Surrogate-model predictions

crystal  space group  case  theory  binding energy Eb (neutral defects, positive if bound) [eV]
monoclinic hafnium oxide  -  Fe_Hf–P_Hf center  ML-estimated HSE  3.58
zinc-blende GaAs  F-43m  C on As's site next to interstitial Na  surrogate HSE  1.6